Compound & Space group & Case & Theory & Lattice thermal conductivity in 100 nm grains [W/(m K)] \\
\hline
CsCuHfSe$_3$ & P2$_1$/m, no. 11 & at T = 300 K & ML-r²SCAN & 1.0 \\